# Approximate values from a learned model for known or invented materials (not simulated directly)

formula & space group & system & theory & energy to exchange two nearby atoms [eV] \\
\hline
La2Ir4GaCu3 & P-4m2 & Ga and Cu on each other's sites, charge: 0 & ML-r2SCAN & 0.0 \\
tetragonal RuCo3 & I4/mmm & paired Co-on-Ru and Ru-on-Co antisites, charge: 0 & ML-r2SCAN & -0.1 \\